Estimates for ideal, clean interfaces

ML-r2SCAN+rVV10 gives Pm-3m SrMg(110) on Pm-3n Mo3Si(110) a work of separation W_sep of 2.28 J/m^2.